Estimates for ideal, clean interfaces

compound & functional & remark & work of separation [J/m^2] \\
\hline
P6$_3$/mmc Nb$_4$AlC$_3$(0001) with a P2$_1$3 PdGa(110) overlayer & ML-estimated r2SCAN+rVV10 & - & 3.7 \\
Rh(001) on Li$_3$PO$_4$(010) (lithiophosphate type) & ML-estimated r2SCAN+rVV10 & this method failed a lab check: a work of adhesion's change between two substrates & 0.82 \\
Fddd BaAu$_2$P$_4$(001) with a P6$_3$/mmc Ru$_2$B$_3$(10$\bar{1}$0) overlayer & ML-estimated r2SCAN+rVV10 & this method failed a lab check: work of separation & 2.47 \\
Pm$\bar{3}$m PdCu$_3$(110) with a Pnnm PtGe$_2$(110) overlayer & ML-estimated r2SCAN+rVV10 & - & 2.84 \\
Pnma Pt3Ge2(100) on P21/m TiS3(001) & ML-estimated r2SCAN+rVV10 & this method failed a lab check: work of separation & 1.24 \\
Pnma Cr$_3$C(010) with a C2/m Nb$_6$C$_5$(110) overlayer & ML-estimated r2SCAN+rVV10 & - & 5.93 \\
Fm$\bar{3}$m MgO(100) with a Fd$\bar{3}$m SrPd$_2$(111) overlayer & ML-estimated r2SCAN+rVV10 & this method failed a lab check: work of separation & 0.68 \\
R$\bar{3}$c LaAlO$_3$(10$\bar{1}$4) with a R32 Ni$_3$Se$_2$(01$\bar{1}$2) overlayer & ML-estimated r2SCAN+rVV10 & this method failed a lab check: work of separation & 0.86 \\
P4$_2$/mnm RuO$_2$(101) with a Pbcn Mo$_2$C(010) overlayer & ML-estimated r2SCAN+rVV10 & - & 3.88 \\
R$\bar{3}$m CuGaO$_2$(01$\bar{1}$2) with a R32 Ni$_3$S$_2$(10$\bar{1}$1) overlayer & ML-estimated r2SCAN+rVV10 & this method failed a lab check: work of separation & 0.94 \\
Sr(111) on ZrO2(001) (tetragonal zirconia structure) & ML-estimated r2SCAN+rVV10 & this method failed a lab check: a work of adhesion's change between two substrates & 1.38 \\
Pm$\bar{3}$m SrMnO$_3$(100) with a Fm$\bar{3}$m Rh$_2$P(100) overlayer & ML-estimated r2SCAN+rVV10 & this method failed a lab check: work of separation & 3.35 \\
Pbam Y$_4$C$_5$(010) with an I4/mcm CoSn$_2$(100) overlayer & ML-estimated r2SCAN+rVV10 & - & 2.19 \\
P6/mmm YSi$_2$(10$\bar{1}$1) with a Pnma Ir$_2$Si(001) overlayer & ML-estimated r2SCAN+rVV10 & - & 3.67 \\
Cmcm Ta$_3$N$_5$(001) with a C2/m CuAl(10$\bar{1}$) overlayer & ML-estimated r2SCAN+rVV10 & this method failed a lab check: work of separation & 2.43 \\
Fd$\bar{3}$m LaNi$_2$(111) with a R$\bar{3}$m As(0001) overlayer & ML-estimated r2SCAN+rVV10 & - & 1.72 \\